Estimates from a network trained on simulations for materials that may not exist

crystal & space group & case & method & remark & result \\
\hline
orthorhombic ZrGe$_2$ (010)/cubic HfN (100) junction & - & - & ML-r2SCAN+rVV10 & this method failed a lab check & work of separation 2.4 J m-2 \\
B-W-Nb glass (44 at.% W and 6 at.% Nb, balance B) & - & - & ML-r2SCAN & a learned potential made the glass & ΔE$_{form}$ 0.0 eV atom⁻¹ \\
Ba3TiO5 & P1 & - & ML-r2SCAN & - & shear modulus μ 30 GPa \\
rhombohedral Zr$_3$TaFe$_6$N$_2$ & R3m & - & ML-r2SCAN & - & ħω_p 2.1 eV \\
Si-Te-O glass (cation ratio Si:Te = 52:48) & - & - & ML-r2SCAN+rVV10 & a learned potential made the glass & ρ 4.0 g/cm3 \\
In0.375Al0.625P/In0.0625Al0.75Ga0.1875As0.5P0.5 on Zn0.5625Cd0.4375Se(001) & - & - & ML-HSE06 + spin-orbit coupling & this method failed a lab check & conduction-band offset (In$_{0.0625}$Al$_{0.75}$Ga$_{0.1875}$As$_{0.5}$P$_{0.5}$ minus In$_{0.375}$Al$_{0.625}$P) 0.0 eV \\
triclinic C$_{10}$H$_5$F$_3$Y$_4$S & P-1 & - & ML-r2SCAN+rVV10 & - & estimated bandgap energy 1.3 eV \\
rhombohedral Mn$_3$CoGa & R-3m & (10-11) face & ML-r2SCAN & - & WF 3.9 eV \\
Mo (110) coating on ZrO$_2$ (001) (tetragonal zirconia type) & - & - & ML-r2SCAN+rVV10 with HSE06 band edges & - & n-type SBH 1.3 eV \\
trigonal GaAlP$_2$ & P3m1 & interchange of one Al atom and one Ga atom, charge: 0 & ML-r2SCAN & - & antisite pair formation energy (nearby sites) -0.1 eV \\
triclinic MgFe$_2$(NO$_4$)$_2$(OH)$_2$·8H$_2$O & P-1 & - & ML-r2SCAN+U & - & K$_0$ 30 GPa \\
CaHoPd4 & F-43m & (100) surface & ML-r2SCAN & - & specific surface energy 1.3 J m-2 \\